Q: What does ML-DFT-r2SCAN give for amorphous Si67Y29Sc4 oxide (remark: a learned potential made the glass)?
A: The energy of formation is -3.19 eV/atom.

Q: What does ML-r2SCAN+D3 give for amorphous Si19Te81 (remark: a learned potential made the glass)?
A: The energy of formation is 0.06 eV/atom.

Q: What does ML-DFT-r2SCAN give for glassy silicon strontium oxynitride (Sr/(Si+Sr) = 0.2, N/(N+O) = 0.23) (remark: a learned potential made the glass)?
A: The energy of formation is -2.52 eV/atom.

Q: What does ML-r2SCAN+D3 give for amorphous As61Si39 (remark: a learned potential made the glass)?
A: The energy of formation is -0.22 eV/atom.

Q: What does ML-r2SCAN+D3 give for glassy Si0.08As0.17Sb0.11Te0.64 (remark: a learned potential made the glass)?
A: The energy of formation is 0.06 eV/atom.

Q: What does ML-DFT-r2SCAN give for glassy La0.55Si0.25Al0.2O1.625 (remark: a learned potential made the glass)?
A: The energy of formation is -3.44 eV/atom.

Q: What does ML-DFT-r2SCAN give for glassy Si0.49Y0.39Mg0.12O1.685 (remark: a learned potential made the glass)?
A: The energy of formation is -3.29 eV/atom.

Task: estimate the ML-DFT-r2SCAN result for amorphous Si77Sc23 oxynitride with 11% N (remark: a learned potential made the glass).
Answer: energy of formation -2.83 eV/atom

Q: What does ML-DFT-r2SCAN give for glassy Si0.67Sc0.33O1.835 (remark: a learned potential made the glass)?
A: The energy of formation is -3.13 eV/atom.

Task: estimate the ML-DFT-r2SCAN result for amorphous Ta57Ni39Y4 oxynitride with 20% N (remark: a learned potential made the glass).
Answer: energy of formation -2.24 eV/atom

Q: What does ML-r2SCAN+D3 give for amorphous As39Sb12Se49 (remark: a learned potential made the glass)?
A: The energy of formation is -0.03 eV/atom.

Task: estimate the ML-r2SCAN+D3 result for glassy Ga0.42Sb0.31Te0.27 (remark: a learned potential made the glass).
Answer: energy of formation -0.17 eV/atom

Task: estimate the ML-r2SCAN+D3 result for glassy Ga0.46Ge0.54 (remark: a learned potential made the glass).
Answer: energy of formation -0.32 eV/atom

Task: estimate the ML-r2SCAN+D3 result for glassy Al0.04As0.36S0.6 (remark: a learned potential made the glass).
Answer: energy of formation -0.14 eV/atom

Q: What does ML-DFT-r2SCAN give for glassy Al0.71Sc0.29O1.5 (remark: a learned potential made the glass)?
A: The energy of formation is -3.27 eV/atom.

Q: What does ML-r2SCAN+D3 give for amorphous Ge12Te88 (remark: a learned potential made the glass)?
A: The energy of formation is 0.10 eV/atom.

Q: What does ML-DFT-r2SCAN give for glassy lanthanum tellurium aluminum oxynitride (Te/(La+Te+Al) = 0.23, Al/(La+Te+Al) = 0.11, N/(N+O) = 0.08) (remark: a learned potential made the glass)?
A: The energy of formation is -2.84 eV/atom.

Q: What does ML-DFT-r2SCAN give for glassy strontium silicon oxynitride (Si/(Sr+Si) = 0.31, N/(N+O) = 0.08) (remark: a learned potential made the glass)?
A: The energy of formation is -2.96 eV/atom.

Q: What does ML-DFT-r2SCAN give for glassy Si0.54Al0.37Sc0.09O1.77 (remark: a learned potential made the glass)?
A: The energy of formation is -3.04 eV/atom.

Task: estimate the ML-DFT-r2SCAN result for glassy silicon strontium tantalum oxynitride (Sr/(Si+Sr+Ta) = 0.28, Ta/(Si+Sr+Ta) = 0.19, N/(N+O) = 0.18) (remark: a learned potential made the glass).
Answer: energy of formation -2.69 eV/atom

Q: What does ML-DFT-r2SCAN give for glassy silicon scandium tantalum magnesium oxynitride (Sc/(Si+Sc+Ta+Mg) = 0.3, Ta/(Si+Sc+Ta+Mg) = 0.17, Mg/(Si+Sc+Ta+Mg) = 0.07, N/(N+O) = 0.13) (remark: a learned potential made the glass)?
A: The energy of formation is -2.87 eV/atom.

Task: estimate the ML-r2SCAN+D3 result for glassy Si0.09Sb0.25Te0.39S0.27 (remark: a learned potential made the glass).
Answer: energy of formation -0.18 eV/atom

Task: estimate the ML-r2SCAN+D3 result for glassy Ge0.42Si0.08Se0.5 (remark: a learned potential made the glass).
Answer: energy of formation -0.15 eV/atom

Q: What does ML-r2SCAN+D3 give for amorphous Se16Ge10Ga6Te68 (remark: a learned potential made the glass)?
A: The energy of formation is 0.00 eV/atom.